ML-r²SCAN+rVV10 gives the Ti3C2Cl2/1L α-In2Se3 (tetrahedral In down) junction an unrelaxed work of adhesion of 0.2 J/m².
ML-r²SCAN+rVV10 predicts that the NbC(100)/1L Bi2Te3 junction has an unrelaxed work of adhesion of 0.6 J/m².
ML-r²SCAN+rVV10 predicts that the VS2/1L WSe2 junction has an unrelaxed work of adhesion of 0.3 J/m².
ML-r²SCAN+rVV10 predicts that the Zn(0001)/1L SnS2 junction has an unrelaxed work of adhesion of 0.5 J/m².
ML-r²SCAN+rVV10 predicts that the MoSi2(110)/1L antimonene junction has an unrelaxed work of adhesion of 1.4 J/m².
ML-r²SCAN+rVV10 predicts that the PdBi2/1L SnS junction has an unrelaxed work of adhesion of 0.4 J/m².
ML-r²SCAN+rVV10 gives monolayer Bi2Te3 on NiAl(110) an unrelaxed work of adhesion of 1.0 J/m².
ML-r²SCAN+rVV10 gives the TiTe2/1L SnSe2 junction an unrelaxed work of adhesion of 0.3 J/m².
ML-r²SCAN+rVV10 predicts that the RuAl(110)/1L BiOI junction has an unrelaxed work of adhesion of 0.7 J/m².
ML-r²SCAN+rVV10 predicts that the Ta(111)/1L GeSe junction has an unrelaxed work of adhesion of 5.7 J/m².
ML-r²SCAN+rVV10 gives the Sc(10-10)/1L SnSe2 junction an unrelaxed work of adhesion of 7.7 J/m².
ML-r²SCAN+rVV10 predicts that the Ag(100)/1L WSSe (Se side down) junction has an unrelaxed work of adhesion of 0.7 J/m².
ML-r²SCAN+rVV10 predicts that monolayer MoSi2N4 on RhTe2 has an unrelaxed work of adhesion of 0.3 J/m².
ML-r²SCAN+rVV10 gives the Ni(110)/1L PdS2 junction an unrelaxed work of adhesion of 2.6 J/m².
ML-r²SCAN+rVV10 gives the Ir(111)/1L ZrS3 junction an unrelaxed work of adhesion of 2.0 J/m².
ML-r²SCAN+rVV10 predicts that the Pt(111)/1L WSi2N4 junction has an unrelaxed work of adhesion of 0.6 J/m².
ML-r²SCAN+rVV10 predicts that the HfTe2/1L MoSSe (S side down) junction has an unrelaxed work of adhesion of 0.3 J/m².
ML-r²SCAN+rVV10 predicts that the Bi(01-12)/1L GaTe junction has an unrelaxed work of adhesion of 0.3 J/m².
ML-r²SCAN+rVV10 predicts that the TaC(100)/1L WSSe (Se side down) junction has an unrelaxed work of adhesion of 0.5 J/m².
ML-r²SCAN+rVV10 gives the Pt(100)/1L MoS2 junction an unrelaxed work of adhesion of 1.7 J/m².
ML-r²SCAN+rVV10 gives the ZrSiS/1L SnSe junction an unrelaxed work of adhesion of 0.4 J/m².
ML-r²SCAN+rVV10 gives monolayer MoSe2 on Zn(0001) an unrelaxed work of adhesion of 0.5 J/m².
ML-r²SCAN+rVV10 predicts that monolayer PtSe2 on IrO2(110) has an unrelaxed work of adhesion of 0.8 J/m².
ML-r²SCAN+rVV10 predicts that the NbN(100)/1L α-In2Se3 (tetrahedral In down) junction has an unrelaxed work of adhesion of 1.5 J/m².